Lu(IO3)3 (P21/c, no. 14) by ML-r²SCAN and HSE06 => static relative permittivity 10
Ca2GaSbO6 (P63/m) by ML-r²SCAN+U and HSE06 => static relative permittivity 14
Ba(N3)2 (P21/m) by ML-DFT (r2SCAN) => static relative permittivity 7
Sr3Bi3NbSi2O14 (P321, no. 150) by ML-DFT (r2SCAN) => static relative permittivity 28